Calculated results with some random noise added

formula, symmetry, case, functional, remark, result
4H-silicon carbide, -, aluminum-aluminum pair (Al_Si–Al_Si), approximate HSE, -, binding energy (energy cost of separating the pair) for (Al_Si-Al_Si)⁻ formed from Al_Si⁻ + Al_Si⁰ 0.37 eV
quartz (silicon dioxide), P3_221, fluorine-hafnium pair (F_O–Hf_Si), approximate HSE, -, binding energy (energy cost of separating the pair) for E_F at midgap 0.69 eV
zinc-blende ZnSe, F-43m, Cl on Se's site next to Cl on Se's site, approximate HSE, -, binding energy (energy cost of separating the pair) for (Cl_Se-Cl_Se)²⁺ formed from Cl_Se⁺ + Cl_Se⁺ -0.69 eV
wurtzite gallium(III) nitride, -, aluminum-arsenic pair (Al_Ga–As_N), approximate HSE, -, binding energy (energy cost of separating the pair) for (Al_Ga-As_N)⁺ formed from Al_Ga⁰ + As_N⁺ -0.27 eV
monoclinic ordered Hf0.5Zr0.5O2, Pc, "silicon-vacancy pair (Si_Hf–V_O), chemically ordered alloy", approximate HSE, -, binding energy (energy cost of separating the pair) for Fermi level at the host's own trapped hole's level 0.94 eV
alpha-aluminium oxide, -, lanthanum-yttrium pair (La_Al–Y_Al), approximate HSE, -, binding energy (energy cost of separating the pair) for (La_Al-Y_Al)⁺ formed from La_Al⁺ + Y_Al⁰ 0.51 eV
HfO2, Pca21, Al on Hf's site next to Y on Hf's site, approximate HSE, -, binding energy (energy cost of separating the pair) for (Al_Hf-Y_Hf)²⁻ formed from Al_Hf⁻ + Y_Hf⁻ 0.01 eV
baddeleyite (zirconium oxide), -, aluminum-germanium pair (Al_Zr–Ge_Zr), approximate HSE, -, binding energy (energy cost of separating the pair) for (Al_Zr-Ge_Zr)³⁻ formed from Al_Zr⁻ + Ge_Zr²⁻ 0.15 eV
2H-tungsten diselenide, P6_3/mmc, nitrogen-vacancy pair (N_Se–V_Se), approximate HSE, N_Se–v_Se(-2) has its parts in two layers, binding energy (energy cost of separating the pair) for (N_Se-V_Se)²⁻ formed from N_Se⁻ + V_Se⁻ -0.07 eV
monoclinic InGaZnO4 (IGZO), P2/m, "nitrogen-vacancy pair (N_O–V_Zn), chemically ordered alloy", approximate HSE, the host may rearrange around N_O–v_Zn(+5); N_O–v_Zn(+5) may not be converged; N_O–v_Zn can rearrange into a lower defect; N_O(+4) may not be converged; the host may rearrange around v_Zn(+1); a lower state of v_Zn(+1) may be missing, binding energy (energy cost of separating the pair) for (N_O-V_Zn)⁵⁺ formed from N_O⁴⁺ + V_Zn⁺ 3.41 eV
zinc-blende gallium(III) arsenide, F-43m, tellurium-vacancy pair (Te_As–V_Ga), approximate HSE, v_Ga can rearrange into a lower defect, binding energy (energy cost of separating the pair) for (Te_As-V_Ga)⁻ formed from Te_As⁺ + V_Ga²⁻ 1.07 eV
MgO, Fm-3m, N on O's site next to Ti on Mg's site, approximate HSE, -, binding energy (energy cost of separating the pair) for (N_O-Ti_Mg)⁻ formed from N_O⁻ + Ti_Mg⁰ 0.37 eV